Surrogate-model predictions

At the estimated r²SCAN+rVV10 level, R3̄m CdCl₂(0001) covered by R3̄m SnSb₂Te₄(0001) shows a work per unit area to separate the interface into two free surfaces of 0.16 J m⁻².